Estimates from a network trained on simulations for real and hypothetical materials (not calculations).

With ML-HSE06, we obtain for MgZn3Te4 [I-42m] an ε_inf of 6.68.

With ML-r²SCAN, we obtain for BaTeCl6 [P2_1/c, #14] a predicted band gap of 3.32 eV.

Calculations on monolayer GaS on Al(100) with ML-r2SCAN+rVV10 yield an unrelaxed interfacial cleavage energy of 0.27 J m⁻².

With ML-r²SCAN, we obtain for a (010)-oriented surface of dicesium disulfide (Cs2S2) [Immm, #71] a γ_surf of 0.15 J m⁻².

Calculations on Mg5Zn3InGa3 [Immm] with ML-r²SCAN yield a Drude plasma energy ħΩ_p of 6.69 eV.

Calculations on Mo4GaSe8 [R3m, #160] with ML-r²SCAN yield an elastic shear modulus of 46.9 GPa.

Calculations on MgZr2O10P2 [P2_1/c, #14] with ML-r2SCAN0 yield a static dielectric constant of 9.1.

With ML-HSE06 + spin-orbit coupling, we obtain for the junction between In0.4375Al0.5Ga0.0625P and Si1−xGex (x = 0.8125), strained to Si0.25Ge0.75 (001) (remark: this method failed a lab check) a ΔE_v (In0.4375Al0.5Ga0.0625P relative to Si0.1875Ge0.8125) of -1.14 eV.

With ML-r²SCAN, we obtain for TaPt6O12 [R-3, #148] a formation energy from the elements of -0.91 eV atom⁻¹.

Calculations on a (211)-oriented surface of OsNa3H7 [P4_2/mnm, #136] with ML-r²SCAN yield a VBM depth below vacuum of 4.16 eV.

Calculations on an amorphous SiO2/HfO2 stack with an oxide layer whose cations are 50% lithium and 50% rubidium with ML-r²SCAN (remark: a learned potential made the glass; this method failed a lab check; the HfO2 is largely crystalline) yield a ΔV_th of -1.609 V.

With ML-HSE06, we obtain for S13H13ClW4O [P-1] a predicted band gap of 2.71 eV.